# Values estimated by a neural network for possibly hypothetical materials

We ran ML-r²SCAN+rVV10 with HSE06 band edges on the LaSF(001)/hexagonal CdS(10-10) heterojunction and found that its valence band offset (film relative to the substrate) is -0.60 eV.
When the TiS2(0001)/cubic C(100) heterojunction, fit 3 is calculated with ML-r²SCAN+rVV10 with HSE06 band edges, the valence band offset (film relative to the substrate) is 1.32 eV.
When the LaLuO3(100)/K2S(111) heterojunction is calculated with ML-r²SCAN+rVV10 with HSE06 band edges, the valence band offset (film relative to the substrate) is -1.12 eV.
We ran ML-r²SCAN+rVV10 with HSE06 band edges on the Ba2ZnSb2(011)/BaSe(100) heterojunction and found that its valence band offset (film relative to the substrate) is 1.81 eV.
When the SrHfO3(001)/HgCdTe2(100) [zincblende (110)] heterojunction is calculated with ML-r²SCAN+rVV10 with HSE06 band edges, the valence band offset (film relative to the substrate) is -2.68 eV.
We ran ML-r²SCAN+rVV10 with HSE06 band edges on the Rb2S(111)/InAs(110) heterojunction and found that its valence band offset (film relative to the substrate) is 0.21 eV.
We ran ML-r²SCAN+rVV10 with HSE06 band edges on the Mg3Nb6O11(11-20)/LiRhO2(10-14) heterojunction and found that its valence band offset (film relative to the substrate) is 1.25 eV.
When the GaGeTe(0001)/BaPdS2(110) heterojunction is calculated with ML-r²SCAN+rVV10 with HSE06 band edges, the valence band offset (film relative to the substrate) is 0.06 eV.
When the CaBr2(100)/tetragonal BaTiO3(100) heterojunction is calculated with ML-r²SCAN+rVV10 with HSE06 band edges, the valence band offset (film relative to the substrate) is 0.57 eV.
We ran ML-r²SCAN+rVV10 with HSE06 band edges on the CdF2(111)/Mg2PN3(100) heterojunction and found that its valence band offset (film relative to the substrate) is -3.77 eV.
We ran ML-r²SCAN+rVV10 with HSE06 band edges on the CdAs2(110)/orthorhombic Cu2GeS3(010) heterojunction and found that its valence band offset (film relative to the substrate) is 0.16 eV.
When the SrS2(100)/ScAl3N4(010) [wurtzite (11-20)] heterojunction is calculated with ML-r²SCAN+rVV10 with HSE06 band edges, the valence band offset (film relative to the substrate) is 1.80 eV.
We ran ML-r²SCAN+rVV10 with HSE06 band edges on the CaMg2Sb2(0001)/Ge(111) heterojunction, fit 2 and found that its valence band offset (film relative to the substrate) is -0.33 eV.
When R-3m Ge4As2Te7(0001) on P-3m1 BaMg2Bi2(0001) is calculated with ML-r²SCAN+rVV10 with HSE06 band edges, the valence band offset (film relative to the substrate) is -0.55 eV.
We ran ML-r²SCAN+rVV10 with HSE06 band edges on the AlInN2(010) [wurtzite (10-10)]/Sr2NBr(0001) heterojunction and found that its valence band offset (film relative to the substrate) is 0.01 eV.
When the CuSbS2(001)/LaTaO4(011) heterojunction is calculated with ML-r²SCAN+rVV10 with HSE06 band edges, the valence band offset (film relative to the substrate) is 2.50 eV.
When the Ba4As2O(001)/CuInS2(110) heterojunction is calculated with ML-r²SCAN+rVV10 with HSE06 band edges, the valence band offset (film relative to the substrate) is 0.54 eV.
We ran ML-r²SCAN+rVV10 with HSE06 band edges on the BaSnF6(10-10)/CaO(100) heterojunction and found that its valence band offset (film relative to the substrate) is -5.11 eV.
We ran ML-r²SCAN+rVV10 with HSE06 band edges on the Mg2Sn(110)/InP(110) heterojunction and found that its valence band offset (film relative to the substrate) is 1.30 eV.
We ran ML-r²SCAN+rVV10 with HSE06 band edges on F-43m AlP(110) on Fm-3m BaO(100) and found that its valence band offset (film relative to the substrate) is 0.85 eV.
We ran ML-r²SCAN+rVV10 with HSE06 band edges on Pcca BiGaO3(010) on Pm-3m BaSnO3(110) and found that its valence band offset (film relative to the substrate) is 1.35 eV.
When P63mc ZnO(11-20) on Pnma CaZrO3(010) is calculated with ML-r²SCAN+rVV10 with HSE06 band edges, the valence band offset (film relative to the substrate) is 0.66 eV.
When the LiI(110)/hexagonal MoS2(0001) heterojunction is calculated with ML-r²SCAN+rVV10 with HSE06 band edges, the valence band offset (film relative to the substrate) is -0.51 eV.
We ran ML-r²SCAN+rVV10 with HSE06 band edges on the ZnTe(110)/InS(101) heterojunction and found that its valence band offset (film relative to the substrate) is 0.55 eV.